A machine-learned model estimated all of the following values to approximate the stated functional; they are not calculations or measurements. Some random noise has been added.

The predicted binding energy (positive if they attract) (between neutral defects) for the ($\mathrm{Mg_{Si}}$ + $\mathrm{Be_{Ge}}$) complex in zinc blende Si$_{0.5}$Ge$_{0.5}$ (atomically ordered alloy), using surrogate HSE06, is 1.1 eV.
Here the work of adhesion (energy per area to part the interface into relaxed surfaces, leaving the impurity where the energy is lower) for the Sn (100)/B-terminated ZrB2 (0001) interface after the addition of 5.3 atoms/nm² of Mg (remark: not checked against measurements) is given by surrogate r2SCAN as 1.0 J m⁻².
Turning to the vacancy-palladium pair (Va<sub>Si</sub>–Pd<sub>Ge</sub>) in zinc-blende Si<sub>0.5</sub>Ge<sub>0.5</sub> (ordered alloy), the surrogate HSE06 complex binding energy (positive = bound) for neutral defects amounts to about 1.95 eV.
Q: What is the surrogate HSE06 binding energy (positive if they attract) (between neutral defects) for a H–H defect pair (H_O–H_O) in cassiterite (SnO2)? A: -0.23 eV.
For Zn on a host lattice site in the interfacial region of a-SiO2/Ge (100) (remark: an idealized interface; a learned potential made the glass), the surrogate r2SCAN bulk-to-interface segregation energy is -0.39 eV.
